formula  symmetry  case  theory  remark  result
monolayer SnSe on AuAl2(111)  -  -  ML-r2SCAN+rVV10 with HSE06 band edges  this method failed a lab check  electron barrier height 0.67 eV
amorphous S48Sn34Ga18 oxide  -  -  ML-r2SCAN  a learned potential made the glass  static dielectric constant ε0 8.4
SnHf  Pnma, No. 62  (001) surface  ML-r2SCAN  -  work function Φ 4.08 eV
Ni3Ca2Ge  P-6m2  (0001) surface  ML-RPBE  -  E_ads(H) from RPBE -0.68 eV